# Learned estimates of DFT results for real and hypothetical materials (not first-principles results)

ML-DFT-r2SCAN predicts that KGaSnF₆ (P312) has a hole mass of 2.92 m_e.

ML-r2SCAN+rVV10 gives a neutral vacancy on the O sublattice in Nb₃WO₈ (Cm) (in the oxygen-rich limit) a defect formation energy of 5.22 eV.